| formula | space group | case | functional | remark | result |
|---|---|---|---|---|---|
| AgScSnSe3 | Pnma | - | ML-r2SCAN+rVV10 | - | average electron effective mass 0.75 m_e |
| cubic La2O3 (lanthana) | Ia-3, #206 | Co-on-La substitution (Co_La) | ML-r2SCAN with HSE06 band edges | further charges may be stable | trap level Et − Ev (+/0) 1.49 eV |